Provenance: each value below was estimated by a machine-learned model emulating the named method, and none was calculated or measured. Some random noise has been added.

[estimated HSE] The pairing energy for neutral defects (> 0 is attractive) for Ag on Si's site next to Ba on Si's site in diamond cubic Si (Fd-3m) is 1.8 eV.
In the case of Zn on Si's site next to interstitial Al in zinc-blende SiGe (F-43m, an ordered alloy), the pair binding energy for neutral pair from neutral constituents (> 0 is attractive) from estimated HSE is 2.02 eV.
Result for the complex formed by substitutional As and substitutional Sn (As(Ge)–Sn(Ge)) in diamond-cubic germanium, estimated HSE level, complex binding energy for neutral defects (energy released on pairing): 0.3 eV.
If you need the E_bind (neutral pair from neutral constituents, isolated defects minus complex) for Mn on Ge's site next to interstitial H in zinc-blende SiGe (F-43m, an ordered alloy), estimated HSE gives 2.1 eV.
For Nb on Si's site next to Ru on Si's site in zinc-blende SiGe (F-43m, an ordered alloy), the estimated HSE binding energy Eb for neutral pair from neutral constituents (positive means attraction) is 1.31 eV.
The binding energy (positive if they attract) (between neutral defects) obtained with estimated HSE for a complex of tin replacing silicon and hafnium replacing silicon in zinc-blende GeSi (ordered mixed crystal) is 0.34 eV.
Result for a pair made of a substitutional C dopant and a substitutional N dopant in diamond cubic Si (Fd-3m, cubic), estimated HSE level, binding energy E_b for neutral pair from neutral constituents (positive = bound): 1.0 eV.
This section concerns one W atom in an interstitial position trapped by the vacancy-centred Sb2V cluster in Si, whose sequential binding energy (energy with which the preformed neutral cluster holds one further neutral interstitial) in estimated HSE is about 2.5 eV.
In this work, the interstitial-to-cluster binding energy for the defect in Ge made by adding a single Cr interstitial to the dopant-decorated vacancy P2V (remark: all defects neutral) at the estimated HSE level is 3.6 eV.
System: a vacancy of Ge next to Au on Ge's site in diamond-cubic Ge (Fd-3m); functional: estimated HSE; pairing energy (energy released on pairing) for neutral defects: 1.0 eV.
The pair binding energy (energy released on pairing) for neutral pair from neutral constituents that estimated HSE assigns to H on Ge's site next to interstitial Sc in zinc-blende SiGe (F-43m, an ordered alloy) is 3.1 eV.
With exchange and correlation described by estimated HSE, the binding energy (positive if they attract) (between neutral defects) for Ag_i–Sb_Ge in germanium (Ge) is about -0.2 eV.
The estimated HSE prediction for the association energy (neutral pair from neutral constituents, energy cost of separating the pair) of S on Si's site next to interstitial Mn in diamond cubic Si (Fd-3m) is 1.11 eV.
